Estimated by a model fitted to DFT

Task: estimate the ML-estimated r2SCAN+rVV10 result for Ti3InN (110) on a PbS (110) substrate (remark: this method failed a lab check: work of separation).
Answer: work of separation W_sep 2.9 J m⁻²